Estimates for ideal, clean interfaces

the orthorhombic Ru2Si(100)/rhombohedral Ni3C(11-23) interface was studied in estimated r2SCAN+rVV10, where its W_sep equals 4.5 J/m².
a film of TiAl(101) on PtSi(111) was studied in estimated r2SCAN+rVV10 (remark: this method has passed no lab check, and failed one on pairs that react), where its W_sep equals 3.2 J/m².
Within estimated r2SCAN+rVV10, the bcc Ta(110)/trigonal CaMg2Sb2(0001) interface (remark: this method failed a lab check: work of separation) is found to have a W_sep of 1.6 J/m².
P4/mmm TaRu(101) on P-4m2 CdZnTe2(112) [zincblende (110)] was studied in estimated r2SCAN+rVV10 (remark: this method failed a lab check: work of separation), where its W_sep equals 1.9 J/m².